Neural-network predictions for materials that may not exist (not calculations):

[ML-r²SCAN and PBEsol+U] K2CrO2F (P-3m1, no. 164): strongest IR peak position = 474 cm⁻¹
[ML-r²SCAN+rVV10 with HSE06 band edges] BiPO4(10-10)/monoclinic Ga2O3(100) interface: conduction band offset Ec(BiPO4) − Ec(Ga2O3) = 0.38 eV